- H<sub>10</sub>MnMo<sub>8</sub>S<sub>12</sub> (space group P-1, #2): ML-r²SCAN+rVV10 and HSE06 ε<sub>s</sub> 10.0
- hexagonal LaSeF (0001)/tetragonal SrS<sub>2</sub> (100) interface: ML-r²SCAN+rVV10 (remark: this method failed a lab check) separation work 0.95 J/m^2
- ZrCu<sub>5</sub>/ZnSe (110) Schottky junction: ML-r²SCAN interfacial energy per unit area (γ<sub>int</sub>) 0.47 J/m^2
- Ca<sub>5</sub>Au<sub>2</sub>/Ge (100) Schottky junction: ML-r²SCAN with HSE06 band edges (remark: this method failed a lab check) φ<sub>Bn</sub> 0.26 eV
- IrRhVZn (space group P4mm, #99): ML-r²SCAN estimated band gap 0.00 eV
- In<sub>2</sub>Se<sub>6</sub>Ti<sub>3</sub> (space group P-1, #2), V<sub>Se</sub><sup>0</sup>, Se-rich: ML-r²SCAN formation enthalpy 3.01 eV
- cubic YIr<sub>2</sub> (110)/perovskite GdGaO<sub>3</sub> (100): ML-r²SCAN+rVV10 with HSE06 band edges (remark: this method failed a lab check; 4f levels left out) φ<sub>Bn</sub> 2.16 eV
- Au (111) coating on SnO (001) (litharge type): ML-r²SCAN+rVV10 (remark: this method failed a lab check) ideal work of separation (W<sub>sep</sub>) 1.11 J/m^2